Surrogate-model predictions

Crystal, Method, Remark, Interfacial work of separation [J m-2]
P42/mnm RuO2(100) on Pcca BiGaO3(001), surrogate r2SCAN+rVV10, this method failed a lab check: work of separation, 1.16
tetragonal YSi2(001) deposited on ZnAs2(100), surrogate r2SCAN+rVV10, this method failed a lab check: work of separation, 0.93
Nb2O5(110) covered by Pb(001), surrogate r2SCAN+rVV10, this method failed a lab check: a work of adhesion's change between two substrates, 0.54
I4/mmm NbGa3(001) on Pnma PdGe(011), surrogate r2SCAN+rVV10, -, 2.1
cubic ZnS(100) deposited on SrTiO3(100), surrogate r2SCAN+rVV10, -, 1.23
YRh2(111) deposited on Ni2In3(10-10), surrogate r2SCAN+rVV10, -, 3.29
YCu5(10-10) deposited on MgMoN2(0001), surrogate r2SCAN+rVV10, this method failed a lab check: work of separation, 2.39
ZrS(001) deposited on NiAl(110), surrogate r2SCAN+rVV10, -, 0.97
Cmce Ga(001) on Ibam V6Si5(110), surrogate r2SCAN+rVV10, -, 2.44
P63/mmc ZrNi3(10-10) on R-3m Sr2NBr(10-14), surrogate r2SCAN+rVV10, this method failed a lab check: work of separation, 1.69
P-3m1 Sb2Te(0001) on R-3m TlBiS2(01-12), surrogate r2SCAN+rVV10, this method failed a lab check: work of separation, 0.41
VB2(10-12) deposited on PdHg(101), surrogate r2SCAN+rVV10, -, 2.67
BAs(110) deposited on BiInO3(100), surrogate r2SCAN+rVV10, -, 1.73
Ia-3 Gd2O3(110) on Pm-3m Sr3BiN(110), surrogate r2SCAN+rVV10, -, 1.48
Cu(110) deposited on Bi3Se4(0001), surrogate r2SCAN+rVV10, -, 1.56
K-terminated KMgF3(001) covered by RuAl(110), surrogate r2SCAN+rVV10, this method failed a lab check: a work of adhesion's change between two substrates, 0.25
BaWO4(101) covered by Ni(001), surrogate r2SCAN+rVV10, this method failed a lab check: a work of adhesion's change between two substrates, 0.85
P6/mmm YCu5(10-10) on C2/c Cu6Sn5(110), surrogate r2SCAN+rVV10, -, 2.7
SmRh(111) deposited on CuS(0001), surrogate r2SCAN+rVV10, -, 3.13
Pmn21 WTe2(001) on C2/c Y2SiO5(10-1), surrogate r2SCAN+rVV10, this method failed a lab check: work of separation, 0.3
Ir(111) on ZnF2(100) (rutile structure), surrogate r2SCAN+rVV10, "this method has passed no lab check, and failed one on pairs that react", 0.51
La(001) on Ni2Si(100) (Co2Si structure), surrogate r2SCAN+rVV10, "this method has passed no lab check, and failed one on pairs that react", 3.2
fcc Co(111) deposited on Sb(0001), surrogate r2SCAN+rVV10, -, 1.68
Si2N2O(110) deposited on Cs2P3(001), surrogate r2SCAN+rVV10, -, 0.74
SrTl(110) deposited on PtIn2(110), surrogate r2SCAN+rVV10, -, 1.61
BaZrN2(001) deposited on MgO(100), surrogate r2SCAN+rVV10, -, 0.69
Rh(111) deposited on BaZnOS(011), surrogate r2SCAN+rVV10, this method failed a lab check: work of separation, 1.46
C2/c GdNbO4(010) on I-4 ZnGa2S4(100), surrogate r2SCAN+rVV10, -, 0.47
ScAl3(110) deposited on BaSnO3(110), surrogate r2SCAN+rVV10, this method failed a lab check: work of separation, 2.93
Ca(110) deposited on SrF2(110), surrogate r2SCAN+rVV10, this method failed a lab check: work of separation, 1.1
Rh(110) deposited on CuCl(110), surrogate r2SCAN+rVV10, this method failed a lab check: work of separation, 1.86
Pnma PtGe(001) on R-3m CuAlO2(01-12), surrogate r2SCAN+rVV10, this method failed a lab check: work of separation, 0.87